Rough figures, taken from calculations and perturbed at random.

The short answer is that the approximate r²SCAN (VASP, relaxed, spin orbit: False) energy change on segregation from the bulk for Sn for Si in the film (site 7, with 7 Ti and 2 Si as neighbours) at a contact of amorphous Ti0.62Si0.38 on Si, sample 4 is 0.9 eV.
Method: approximate r²SCAN+rVV10; property: work of separation; structure: an orthorhombic RuB₂(001)/rhombohedral BaSnF₆(112̄0) junction (remark: this method failed a lab check: work of separation); value: 0.76 J m-2.
Note on interstitial Si (Siᵢ) diffusion in cubic dicopper oxide (No. 224, cuprite, q=0) (remark: The search reached its limit of time before it had tried every likely hop, so a lower path is likelier than usual; The lowest form's or the saddle's largest moves, in the smaller cell and then in HSE06, add up to over 0.8 Å, so HSE06's value is less sure): energy barrier for three-dimensional migration with approximate r2SCAN meta-GGA is 2.29 eV.
When an O vacancy defect neighboring an O vacancy defect in m-hafnium dioxide is treated with approximate HSE06 hybrid DFT, the triple acceptor level (2−/3−) above E_v is 5.5 eV.
Entry for Immm RbO(011) on P63/mmc BN(0001): approximate r²SCAN+rVV10 with HSE06 band edges electron barrier from BN into RbO = 1.52 eV.
Within approximate r²SCAN with HSE06 band edges, the E_F − E_v at the interface for ScRh₃ on top of GaAs(100) (remark: this method failed its lab check) comes to about 0.9 eV.
The approximate r2SCAN meta-GGA prediction for the segregation energy at the most favorable site of Te in the Co matrix (T = 800 K) is -1.30 eV.
Note that the approximate HSE06 hybrid DFT energy barrier for three-dimensional migration for interstitial vanadium diffusion in cubic germanium (No. 227, diamond-cubic, q=+2, unpaired electrons: 3) is about 0.86 eV.
In the approximate HSE06 hybrid DFT description of Ca on La's site next to N on O's site in rhombohedral LaAlO3 (R-3c) (remark: the host may rearrange around Ca_La–N_O(+1)), the transition level (+/−) above E_v is about 1.33 eV.
We consider W migration by the vacancy mechanism in Ti (P63/mmc, hcp, on Ti's site, paired with a vacancy of Ti), for which the approximate r2SCAN meta-GGA solute–vacancy binding energy E_b (E_b > 0 for attraction) is 0.20 eV.
If approximate r²SCAN+rVV10 is used for ML WSe₂ supported on Pd(110), the resulting rigid work of separation is about 1.66 J m-2.
The value we adopt for the approximate HSE06 hybrid DFT migration barrier within the (0 0 1) plane of Cl migration by the interstitial mechanism in TiO2 (I41/amd, anatase, charge +1) is 0.6 eV.
Checked the approximate r2SCAN meta-GGA segregation energy at the most favorable site for Y in the Mo matrix (T = 550 K) and got -2.02 eV.
